Bi2Au2C3Se (I4122) / ML-HSE06 / predicted band gap: 0.1 eV